Surrogate-model predictions

A complex of N in place of one O atom and a F atom at an interstitial site in β-Ga2O3 was studied in estimated HSE06 (remark: shallow levels aren't counted), where its transition level above valence band (-1/-2) equals 2.93 eV. A complex of a Nb_Hf substitution and interstitial fluorine in monoclinic HfO2 (P21/c) was studied in ML-predicted HSE06 (remark: shallow levels aren't counted), where its location of ε(-1/-2) above the valence band edge equals 4.68 eV. One S atom in place of a host C atom with the Zn-on-C substitution as its nearest neighbour in 4H-SiC was studied in ML-HSE06 (remark: shallow levels aren't counted), where its +1/0 charge-state transition energy above the VBM equals 1.03 eV. A molybdenum atom occupying a calcium site paired with sulfur replacing a fluorine atom in cubic CaF2 was studied in surrogate HSE06 (remark: shallow levels aren't counted), where its location of ε(+5/+3) above the valence band edge equals 1.7 eV.